crystal & symmetry & theory & result \\
\hline
C$_{11}$H$_{12}$ClF$_{3}$P$_{2}$O$_{2}$RuSe & P$\bar{1}$ & ML-r²SCAN+rVV10 shifted to the HSE06 gap & Δn(589 nm) 0.183 \\
Ni2Al & Cmcm & ML-r2SCAN & cohesive energy 4.78 eV per atom \\
BaMg$_{2}$P$_{2}$ & I4/mmm & ML-r2SCAN & specific isochoric heat capacity c$_{v}$ at T = 298 K 0.456 J g⁻¹ K⁻¹ \\
Zn3SbIrO & P-31m & ML-r²SCAN+rVV10 & phonon contribution to the Helmholtz free energy (T = 298 K) -27 meV atom⁻¹ \\